Machine-learning estimates, not calculations

Task: estimate the surrogate r²SCAN+rVV10 result for P63/mmc Re(10-11) on top of I4/mmm TiGa3(001).
Answer: work of separation 5 J/m²

Task: estimate the surrogate r²SCAN+rVV10 result for Y(0001) on YVO4(110) (zircon structure) (remark: this method failed a lab check: a work of adhesion's change between two substrates).
Answer: work of separation 2.2 J/m²

Task: estimate the surrogate r²SCAN+rVV10 result for Pm-3m HoTl(100) on top of Fm-3m RbF(100) (remark: this method failed a lab check: work of separation).
Answer: work of separation 0.6 J/m²

Task: estimate the surrogate r²SCAN+rVV10 result for Pm-3m TbHg(110) on top of P4/nmm ZrSiS(001).
Answer: work of separation 1.5 J/m²

Task: estimate the surrogate r²SCAN+rVV10 result for R32 Ni3Se2(10-11) on top of P63/mmc Tm(0001).
Answer: work of separation 3.2 J/m²

Q: What does surrogate r²SCAN+rVV10 give for P-3m1 Zr5Te6(10-10) on top of P-3m1 Ge2As2Te5(0001) (remark: this method failed a lab check: work of separation)?
A: The work of separation is 0.4 J/m².

Task: estimate the surrogate r²SCAN+rVV10 result for I4/mcm Ni2B(101) on F-43m BAs(110) (remark: this method failed a lab check: work of separation).
Answer: work of separation 2.5 J/m²

Q: What does surrogate r²SCAN+rVV10 give for C2/m Ta2Te3(20-1) on top of Pnma Fe3C(010)?
A: The work of separation is 1.6 J/m².